* amorphous La–Zr–Bi–O (17.6 at.% La, 17.2 at.% Zr, 1.8 at.% Bi and 63.4 at.% O): ML-r2SCAN+rVV10 (remark: a learned potential made the glass) per-atom formation energy -3.6 eV per atom
* amorphous Si–Bi–O–N (34.2 at.% Si, 1.8 at.% Bi, 49.9 at.% O and 14.1 at.% N): ML-r2SCAN+rVV10 (remark: a learned potential made the glass) per-atom formation energy -2.4 eV per atom
* amorphous GaPSe (atomic ratio Ga:P:Se = 13:50:37): ML-r2SCAN+rVV10 (remark: a learned potential made the glass) per-atom formation energy -0.2 eV per atom
* amorphous Hf81Sr9La10 oxide: ML-r2SCAN+rVV10 (remark: a learned potential made the glass) per-atom formation energy -3.7 eV per atom